Values estimated by a neural network for materials that may not exist (not simulated directly):

formula, space group, case, theory, remark, formation energy with Fermi level in mid gap [eV]
Pb2CdGeTe4, R-3m, "Ge vacancy, in the growth that favours it most", ML-r2SCAN+rVV10 with HSE06 band edges, further charges may be stable, -0.28
Mn2TiS6, C2/m, "V_S, in the growth that favours it most", ML-r2SCAN+rVV10 with HSE06 band edges, further charges may be stable, 1.12